# Predictions of a model fitted to DFT for known or invented materials

a-As18Bi47S15Se20 by ML-r2SCAN+rVV10 (remark: a learned potential made the glass) -> ρ 6.49 g/cm³
trigonal La2O2S(01-11) on top of B1 MgO(100) by ML-r2SCAN+rVV10 with HSE06 band edges -> valence-band offset (La2O2S minus MgO) 0.73 eV
InAgKBr3 (P2_1/m) by ML-r2SCAN+rVV10 -> electron effective mass 0.66 m0
amorphous Pr1O0.91N0.39 on Si by ML-r2SCAN with hybrid band edges (remark: a learned potential made the glass; this method failed a lab check; 4f levels left out) -> conduction-band offset (Pr1O0.91N0.39 minus Si) 0.70 eV
CrNi2Se2 (P2_1) by ML-r2SCAN+rVV10 -> E_form -0.34 eV/atom
La4Mn2Mg (I4_1/amd) by ML-r2SCAN, quasi-harmonic to first order -> mean linear thermal expansion coefficient at 300 K from r2SCAN 14.2 ×10⁻⁶ K⁻¹
Pd2Al7P (Cc) by ML-r2SCAN -> predicted band-gap energy 0.00 eV
Y solute in Ti at 700 K by ML-r2SCAN -> grain boundary segregation free energy -0.26 eV
Pt2Co2S7 (P2_1/c) by ML-r2SCAN+U -> bulk modulus B0 102 GPa
a-Si0.7Ti0.26Ta0.04O2.02 by ML-r2SCAN (remark: a learned potential made the glass) -> ΔE_form -2.94 eV/atom
C34H28InN4O10 (P-1) by ML-r2SCAN+rVV10 -> hole effective mass mp* 15.7 m0
NaSbSe2 (R-3m) by ML-r2SCAN -> predicted band-gap energy 1.00 eV
ZrBiCaAlTe6 (101) (P2_1) by ML-r2SCAN -> ionisation energy 5.16 eV
ZrAl3 on AlN(0001) by ML-r2SCAN with HSE06 band edges (remark: this method failed a lab check) -> barrier height ΦBn 2.57 eV
bilayer of NbS2Br2 by ML-r2SCAN+rVV10 (remark: this method failed a lab check) -> interlayer separation energy 0.224 J m-2
PtSn on β-Ga2O3(100) by ML-r2SCAN -> γ_int 1.48 J m-2